crystal; space group; method; phonon free energy F_ph(200 K) [meV atom⁻¹]
ZnNi5Se8; F-43m; ML-r²SCAN; 10.0
BaZn; Pm-3m, no. 221; ML-r²SCAN; -38.0
stibiocolumbite (NbSbO4); -; ML-r²SCAN; 51.2
Mn3TeO6; R-3, no. 148; ML-r2SCAN+U; 52.0
CsDy3Se5; Pnma, no. 62; ML-r²SCAN; -13.3
Cd2HgTe3; Cc, no. 9; ML-r2SCAN+rVV10; -29.9
HoTiGe; F-43m, no. 216; ML-r²SCAN; 2.0
Nd3UO6I3; P3; ML-r²SCAN; 20.7
Zn3Cu7SnAu9; P2_1/m, no. 11; ML-r²SCAN; -16.1
BaCaZnP2; Pm, no. 6; ML-r2SCAN+rVV10; 8.0
Ru2ZrSi; Fm-3m, no. 225; ML-r²SCAN; 24.7
CaBi2ZrO6; R3, no. 146; ML-r²SCAN; 35.7
CdCrO4; C2/m, no. 12; ML-r²SCAN; 54.9
Cu2CdSnTeSe3; Cm, no. 8; ML-r2SCAN+rVV10; -9.6
LaScCrInS6; C2/c; ML-r²SCAN; 18.4
Na6Zr2O7; C2/c, no. 15; ML-r²SCAN; 43.3